At the ML-r²SCAN level, a-SiO2/a-HfO2 (oxide layer: 75% Ho + 25% U) (remark: a learned potential made the glass; this method failed a lab check; the HfO2 is largely crystalline) shows a threshold-voltage change (ΔVTH) of -0.23 V. According to ML-r²SCAN, Zr in dilute solid solution in body-centered cubic tungsten has a heat of solution ΔH_sol from the pure element of 0.1 eV. At the ML-r²SCAN level, Y3Nb6Ga12Ge (P1) shows a bulk modulus B of 124 GPa. According to ML-r2SCAN+rVV10, NaLiHgSe2 (C2/m) has an effective mass of a hole (m*h) of 0.8 m₀. According to ML-r²SCAN, amorphous HfSiO4 with a La3Sc overlayer (remark: a learned potential made the glass; this method failed a lab check) has an EWF of 3.7 eV. At the ML-r²SCAN level, BeInBS4 (I-4) shows an effective mass of a hole (m*h) of 1.1 m₀. At the ML-HSE06 with spin–orbit coupling level, the In0.0625Al0.1875Ga0.75N/In0.1875Al0.3125Ga0.5N interface, coherently strained to (0001)-oriented AlN (remark: this method failed a lab check) shows a barrier height for holes going from In0.0625Al0.1875Ga0.75N to In0.1875Al0.3125Ga0.5N of -0.1 eV. At the ML-r2SCAN+rVV10 with HSE06 band edges level, monolayer MoSSe (Se side down) contacted by Ir(111) (remark: this method failed a lab check) shows a barrier height ΦBn of 1.0 eV. At the ML-HSE level, GdSn2TaV8O28 (P2_1/c) shows an ε∞ of 3.5. At the ML-r2SCAN+rVV10 level, Si18H15BrF3NO (P1) shows an effective mass of a hole (m*h) of 2.8 m₀. According to ML-r²SCAN, YPd3Pt2 (P6/mmm) has a bulk modulus B of 170 GPa. According to ML-r2SCAN+rVV10, a cubic C(100)/ZrSiO4(100) junction (remark: this method failed a lab check) has an ideal work of separation (W_sep) of 1.6 J m-2. At the ML-r2SCAN+rVV10 with HSE06 band edges level, Cmce Ba2PdF6(100) on Fm-3m LiI(100) shows a barrier height for holes going from Ba2PdF6 to LiI of -1.9 eV. According to ML-r2SCAN+rVV10, amorphous Si49Ti22Zn18B11 oxide (remark: a learned potential made the glass) has an E-modulus of 65 GPa. At the ML-r²SCAN level, the (211) surface plane of Ni2HfSi (Pnma) shows a surface formation energy of 2.2 J m-2. According to ML-r²SCAN, the (100) surface plane of calcium indate (Pnma) has a surface formation energy of 1.3 J m-2. At the ML-HSE level, Ba2Hf2Sn2Ge2O11 (P-1) shows a predicted bandgap of 3.1 eV. At the ML-r²SCAN level, KScSi2O6 (C2/c) shows a me* of 6 m₀. At the ML-r2SCAN and r2SCAN+rVV10 level, RaCa3Cu6Si3Se14 (R-3) shows an ε∞ of 7.1. At the ML-r²SCAN level, Rb3TaTe2S2 (Fmm2) (at 300 kelvin) shows a lattice thermal conductivity κl in the absence of isotopic disorder of 0.3 W/(m·K). At the ML-r²SCAN level, RhAuIn (P-62m) shows an intraband plasma frequency of 4.2 eV. According to ML-r2SCAN with HSE06's shift, amorphous Nb86Al14 oxide (remark: a learned potential made the glass; this method failed a lab check) has a predicted optical gap E_opt from Tauc extrapolation of 4.2 eV. At the ML-r2SCAN with HSE06 band edges level, Hf2Cu on top of β-Ga2O3(-201) (remark: this method failed a lab check) shows a barrier height ΦBn of -0.3 eV. According to ML-r2SCAN+rVV10, YHfTa3O11 (C2) has a formation energy from the elements of -3.5 eV per atom. According to ML-r²SCAN, the (100) surface plane of Al2CS (Pm) has an IP of 5.6 eV. According to ML-r²SCAN, the (100) surface of EuInPb (Pnma) has a work function Φ of 2.8 eV. At the ML-r2SCAN with HSE06 band edges level, Pb substituting for Bi in Bi3Ga5S12 (Ia-3d) (remark: further charges may be stable) shows an acceptor ionization energy (0/-1) of 0.4 eV. According to ML-GGA-PBEsol, Hf5Ga4 (Pnma) has an electrical resistivity at 300 K of 112 micro-ohm cm. At the ML-r2SCAN+U level, Li2Mn5O10 (P-1) (at 300 kelvin) shows a lattice thermal conductivity κl in the absence of isotopic disorder of 10 W/(m·K). At the ML-r2SCAN+rVV10 with HSE06 band edges level, BaO(100) on top of RbYS2(11-20) shows a barrier height for holes going from BaO to RbYS2 of -0.5 eV. According to ML-HSE, BaAl2Te4 (P4/nbm) has an ε∞ of 6.1. At the ML-r²SCAN level, ErAs on top of AlGaN2(000-1) shows an interface energy per unit area of 1.6 J m-2.